| formula | symmetry | functional | formation energy [eV per atom] |
|---|---|---|---|
| monoclinic Ag2CdGeTe2Se2 | C2 | ML-HSE06+D3 | -0.26 |